ML estimates for known or invented materials.

Formula & Space group & Case & Theory & Remark & Result \\
\hline
SrLaFeO$_{4}$ (110) surface & I4mm & from the bulk band edges & ML-hybrid DFT (HSE06) & - & ionization potential 6.1 eV \\
Cu$_{2}$HgPtO$_{5}$ & P2$_{1}$/m & - & ML-r²SCANh & - & formation energy -0.6 eV/atom \\
Ba$_{3}$MgIn & Cmcm & - & ML-DFT (r2SCAN) & - & estimated band gap 0.0 eV \\
Ni3Sn4 on ZnTe(110) & - & - & ML-r²SCAN with HSE06 band edges & this method failed a lab check & electron barrier 1.2 eV \\
melt-quenched amorphous (TiO$_{2}$)$_{0.907}$(B$_{2}$O$_{3}$)$_{0.093}$ & - & - & ML-r²SCAN with HSE06's shift & a learned potential made the glass; this method failed a lab check & estimated Tauc gap 4.0 eV \\
Cd7MgS8 & F-43m & S migration by the interstitial mechanism, path: the easiest & ML-HSE06 on a learned potential's paths & - & migration barrier 0.6 eV \\
SrHfO$_{3}$/BaSn$_{0.5}$Ge$_{0.5}$O$_{3}$ heterostructure (substrate: YInO$_{3}$(001)) & - & - & an ML model of a dielectric-dependent hybrid with spin–orbit coupling & this method failed a lab check & electron barrier from the first layer into the second -4.0 eV \\
Zn$_{4}$TeSe$_{3}$ & Pmm2 & - & ML-r²SCAN+rVV10 & - & shear modulus 28 GPa \\
melt-quenched amorphous Ca$_{0.41}$B$_{0.4}$Ti$_{0.19}$O$_{1.081}$N$_{0.206}$ & - & - & ML-r²SCAN+rVV10 & a learned potential made the glass & formation energy -2.8 eV/atom \\
SrCaI$_{2}$Br$_{2}$ & P2$_{1}$/m & - & ML-hybrid DFT (HSE06) & - & estimated band gap 4.7 eV \\
YZnRhGe$_{2}$ & I$\bar{4}$m2 & - & ML-hybrid DFT (HSE06) & - & estimated band gap 0.0 eV \\
MgMo2O4 & Cmcm & at 300 K & ML-r²SCAN+U & - & isotopically pure lattice thermal conductivity 6 W/(m K) \\
Ba2Y2S5 & I4/mmm & - & ML-GW (G0W0@r²SCAN) & - & estimated band gap 2.6 eV \\
melt-quenched amorphous Sn$_{23}$Zn$_{14}$Te$_{32}$Se$_{31}$ & - & - & ML-r²SCAN with HSE06's shift & a learned potential made the glass; this method failed a lab check & estimated Tauc gap 0.6 eV \\
Rh$_{4}$PdPt$_{5}$ & P4/mmm & - & ML-DFT (r2SCAN) & - & resistivity at 300 K 12 μΩ cm \\
melt-quenched amorphous (Ta$_{2}$O$_{5}$)$_{0.504}$(ZrO$_{2}$)$_{0.496}$ & - & - & ML-r²SCAN with HSE06's shift & a learned potential made the glass; this method failed a lab check & estimated Tauc gap 4.7 eV \\
Rb$_{2}$(OH)Cl (001) surface & P2$_{1}$/m & from the bulk band edges & ML-hybrid DFT (HSE06) & - & ionization potential 5.7 eV \\
SrSi7P10 & P1 & - & ML-r²SCAN+rVV10 & - & formation energy -0.3 eV/atom \\
β-AlGaO3/β-Al0.75Ga1.25O3 on β-AlGaO3(−201) & - & - & an ML model of a dielectric-dependent hybrid with spin–orbit coupling & this method failed a lab check & hole barrier from the first layer into the second -0.1 eV \\
RhSn2 on α-Ga2O3(0001) & - & - & ML-DFT (r2SCAN) & - & interface energy 1.3 J/m² \\
CdF$_{2}$(110)/CuCl(110) heterointerface & - & - & ML-r²SCAN+rVV10 with HSE06 band edges & - & valence offset (film less substrate) -4.0 eV \\
RuOsP8 & P-31c & neutral Os vacancy, Os-rich & ML-DFT (r2SCAN) & - & formation energy 3.7 eV \\
Hf3Ti2MoB8 & P-6m2 & - & ML-DFT (r2SCAN) & - & bulk modulus 249 GPa \\
Sn$_{29}$GeTe$_{24}$S$_{6}$ & P1 & - & ML-HSEsol & - & estimated band gap 0.4 eV \\